Q: What does ML-r²SCAN give for a neutral Pt vacancy in Fr2PtH6 in Fm-3m (Pt-rich)?
A: The energy of formation is 3.56 eV.

Task: estimate the ML-r²SCAN result for a neutral C vacancy in Nb7B4C4 in Immm (C-rich).
Answer: energy of formation 1.00 eV

Task: estimate the ML-r²SCAN result for a neutral N vacancy in Ba24B7N23 in P4mm (N-rich).
Answer: energy of formation 0.45 eV

Q: What does ML-r2SCAN+rVV10 give for a neutral chromium vacancy in Ba2CrNbS6 in C2/m (in the chromium-rich limit)?
A: The energy of formation is 4.97 eV.

Task: estimate the ML-r2SCAN+rVV10 result for a neutral polonium vacancy in AgCd2AlPo2O2 in Cm (in the polonium-rich limit).
Answer: energy of formation 1.17 eV

Task: estimate the ML-r²SCAN result for a neutral nitrogen vacancy in Ti3ZrN4 in R-3m (in the nitrogen-rich limit).
Answer: energy of formation 3.05 eV

Q: What does ML-r²SCAN give for a neutral Ir vacancy in IrTa2 in Pnma (Ir-rich)?
A: The energy of formation is 4.20 eV.

Task: estimate the ML-GGA-PBEsol result for a neutral barium vacancy in Ba3Pt8Ce in R3m (in the barium-rich limit).
Answer: energy of formation 1.88 eV

Task: estimate the ML-r²SCAN result for a neutral osmium vacancy in Hf2OsCd in P4/nmm (in the osmium-rich limit).
Answer: energy of formation 2.69 eV

Task: estimate the ML-r²SCAN result for a neutral zinc vacancy in Hf4ZnC2Bi in P-6m2 (in the zinc-rich limit).
Answer: energy of formation 1.58 eV

Q: What does ML-r2SCAN+rVV10 give for a neutral As vacancy in AsBi in Fm-3m (As-rich)?
A: The energy of formation is 1.05 eV.

Q: What does ML-r²SCAN give for a neutral barium vacancy in BaAuGa in P-6m2 (in the barium-rich limit)?
A: The energy of formation is 2.97 eV.

Q: What does ML-r²SCAN give for a neutral germanium vacancy in TiBeGe in P6_3/mmc (in the germanium-rich limit)?
A: The energy of formation is 2.85 eV.

Q: What does ML-r²SCAN give for a neutral oxygen vacancy in Ge9Ag3O2 in P-3m1 (in the oxygen-rich limit)?
A: The energy of formation is 2.92 eV.

Q: What does ML-r²SCAN give for a neutral copper vacancy in NiLa2Cu2O6 in I4/mmm (in the copper-rich limit)?
A: The energy of formation is 1.29 eV.

Q: What does ML-r²SCAN give for a neutral silicon vacancy in La2Co3IrSi4 in P-4m2 (in the silicon-rich limit)?
A: The energy of formation is 2.92 eV.

Q: What does ML-r²SCAN give for a neutral gallium vacancy in GaSi in P6_3/mmc (in the gallium-rich limit)?
A: The energy of formation is 0.88 eV.

Q: What does ML-r2SCAN+rVV10 give for a neutral bismuth vacancy in SnBi2O4 in C2/m (in the bismuth-rich limit)?
A: The energy of formation is 2.32 eV.

Task: estimate the ML-r²SCAN result for a neutral zirconium vacancy in ZrFeP in Pnma (in the zirconium-rich limit).
Answer: energy of formation 3.24 eV

Task: estimate the ML-r²SCAN result for a neutral oxygen vacancy in Sr5Si8O21 in C2/c (in the oxygen-rich limit).
Answer: energy of formation 5.44 eV

Task: estimate the ML-r²SCAN result for a neutral ruthenium vacancy in IrRu7 in P-6m2 (in the ruthenium-rich limit).
Answer: energy of formation 2.76 eV

Q: What does ML-r²SCAN give for a neutral gallium vacancy in GaAlTe2 in I4/mcm (in the gallium-rich limit)?
A: The energy of formation is 0.11 eV.

Q: What does ML-r²SCAN give for a neutral O vacancy in K2PdO2 in Immm (O-rich)?
A: The energy of formation is 3.31 eV.

Task: estimate the ML-r²SCAN result for a neutral lanthanum vacancy in La3Si2 in P4/mbm (in the lanthanum-rich limit).
Answer: energy of formation 2.15 eV

Q: What does ML-r2SCAN+rVV10 give for a neutral tellurium vacancy in K4TeBi2S8 in P-1 (in the tellurium-rich limit)?
A: The energy of formation is 1.78 eV.

Task: estimate the ML-r²SCAN result for a neutral lithium vacancy in LiInN in P2_13 (in the lithium-rich limit).
Answer: energy of formation 1.83 eV

Task: estimate the ML-r²SCAN result for a neutral Ru vacancy in Ta3Ru8Zn5 in Cmmm (Ru-rich).
Answer: energy of formation 1.36 eV

Task: estimate the ML-HSE result for a neutral oxygen vacancy in Ca3In2(PO4)4 in P2_1/c (in the oxygen-rich limit).
Answer: energy of formation 4.41 eV

Task: estimate the ML-r²SCAN result for a neutral oxygen vacancy in Mg2HfO4 in P4_122 (in the oxygen-rich limit).
Answer: energy of formation 7.06 eV

Task: estimate the ML-r2SCAN+rVV10 result for a neutral tellurium vacancy in Y7Zr2Te6 in R-3m (in the tellurium-rich limit).
Answer: energy of formation 4.18 eV

Task: estimate the ML-r²SCAN result for a neutral oxygen vacancy in BiCa2PO6 in P-1 (in the oxygen-rich limit).
Answer: energy of formation 4.26 eV

Task: estimate the ML-r2SCAN+rVV10 result for a neutral hafnium vacancy in Hf3Te4 in P6_3/m (in the hafnium-rich limit).
Answer: energy of formation 1.21 eV